Calculated results with some random noise added

| formula | space group | case | theory | remark | result |
|---|---|---|---|---|---|
| YF3 | - | mobile interstitial N [-3], orthorhombic | approximate HSE06 | r2SCAN's barrier changed by +0.31 eV from the smaller supercell to the larger, so it may not be converged in the cell's size | migration barrier (along [0 0 1]) 1.66 eV |
| BAs | F-43m | Ag_i in the +1 charge state, zinc-blende | approximate r2SCAN | - | energy barrier for diffusion (excluding formation) (in all three dimensions) 1.02 eV |
| TaN | P-6m2 | Au_Ta–V_Ta pair, WC-type | approximate r2SCAN | - | energy barrier for diffusion (excluding formation) (within the (0 0 1) plane) 3.52 eV |
| GaAs | F-43m | interstitially diffusing Mo with charge 0, zinc-blende | approximate HSE06 | If the spin changes on the way, to 4 unpaired electrons, the barrier in r2SCAN could be as low as 1.26 eV; If the spin changes on the way, to 4 unpaired electrons, the barrier in HSE06 could be as low as 1.27 eV; If the spin changes on the way, to 2 unpaired electrons, the barrier in r2SCAN in the smaller cell could be as low as 1.69 eV | migration energy (in all three dimensions) 1.82 eV |
| BN | P63/mmc | 0 state of Sn interstitial, hexagonal, unpaired electrons: 2 | approximate r2SCAN | - | long-range migration barrier (within the (0 0 1) plane) 0.19 eV |
| TiSi2 | Fddd | N in interstitial configuration, C54 | approximate r2SCAN | - | migration barrier (along [0 1 1]) 1.32 eV |
| ZnS | F-43m | Se migration by the vacancy mechanism, zinc-blende, on S's site, paired with a vacancy of S, charge 0 | approximate HSE06 | The r2SCAN search in 64 sites also met a path whose top is at only about 2.9 eV; The lowest form's or the saddle's largest moves, in the smaller cell and then in HSE06, add up to over 0.8 Å, so HSE06's value is less sure | long-range migration barrier (in all three dimensions) 3.15 eV |